Output of a DFT surrogate for materials that may not exist (not simulated directly).

compound & functional & remark & valence offset (film less substrate) [eV] \\
\hline
Li$_2$Se(110) [Fm-3m] grown on Si$_2$N$_2$O(110) [Cmc2$_1$] & ML-r2SCAN+rVV10 with HSE06 band edges & - & 1.48 \\
TlInTe$_2$(110) [I4/mcm] grown on CuGaSe$_2$(110) [I-42d] & ML-r2SCAN+rVV10 with HSE06 band edges & - & 0.28 \\
La$_2$O$_2$S(01-11) [P-3m1] grown on MgAl$_2$O$_4$(110) [Fd-3m] & ML-r2SCAN+rVV10 with HSE06 band edges & - & 1.65 \\
InS(010) [Pnnm] grown on BaTiO$_3$(100) [P4mm] & ML-r2SCAN+rVV10 with HSE06 band edges & - & 1.38 \\
NdRhO$_3$(001) [Pnma] grown on TiO$_2$(112) [I4$_1$/amd] & ML-r2SCAN+rVV10 with HSE06 band edges & 4f levels left out & 1.47 \\
K$_2$Te(111) [Fm-3m] grown on Ge(100) [Fd-3m], coincidence cell 3 & ML-r2SCAN+rVV10 with HSE06 band edges & - & -1.77 \\
KZnF$_3$(100) [Pm-3m] grown on Cu$_2$O(110) [Pn-3m] & ML-r2SCAN+rVV10 with HSE06 band edges & - & -3.30 \\
RuSi(100) [P2$_1$3] grown on ZrO$_2$(110) [P2$_1$/c] & ML-r2SCAN+rVV10 with HSE06 band edges & - & 3.18 \\